Estimated by a model fitted to DFT

ML-predicted r2SCAN+rVV10 predicts that lead tetrafluoride (001) (I4/mmm) deposited on cadmium selenide (110) (F-43m) has a work of separation per unit area of 0.66 J/m^2.